Estimates, from a fitted model

For each compound: ML-estimated total thermal conductivity [W/(m K)]; ML-estimated Debye temperature [K]
SnCrSe3 1.64, 211
NaLuSe2 2.94, 240
Cu3BiSe4 4.34, 198
YFeSb 3.92, 278
Zr0.5Ti0.5CoSb 11.7, 399
Tl3SbSe3 0.318, 107
Ti0.952Zr0.048Si 15.4, 656
Ga8SbP7 19.4, 406
Gd2.79Pb0.21Fe5O12 3.76, 477
GaP0.65Sb0.35 14.3, 362
RbGe3HO7 2.40, 398
Ba0.9La0.1CO3 1.81, 323
Sm3Fe5Bi3P3O24 2.34, 384
PdNb2Tb6S15 1.15, 288
BaAs2SiO8 3.56, 423
Ba4Pt3S10 1.51, 212
Na3AgTe2 0.91, 177
Ca0.46Sr0.54F2 4.29, 415
PtYF5 1.81, 266
NbSiP 14.8, 590
TiNa2SiS5 1.11, 305
CdK2Br4 0.76, 143
NdAs0.3P0.7 3.31, 320
MoPt11Sm 13.8, 235
Gd2Mo3S21W6 6.8, 292
CrCu0.02Ag0.98Se2 0.51, 173
Ag3NbS3.53O0.47 0.53, 173
Ag3KS2 0.470, 190
Cd0.86Be0.14S [F-43m] 3.30, 236
Ge0.79Sn0.21 8.0, 307
Te0.8Se0.2F6 1.44, 178
Cd0.17Zn0.83O 11.5, 381